| compound | space group | functional | result |
|---|---|---|---|
| monoclinic Mg5HgS6 | C2/c, #15 | ML-r2SCAN+rVV10 with independent particles and HSE06's gap | Abbe number 13.7 |
| rhombohedral KTl(SeO4)2 | R-3, #148 | ML-r2SCAN shifted to the HSE06 gap | estimated excess of the optical onset over the energy gap 0.510 eV |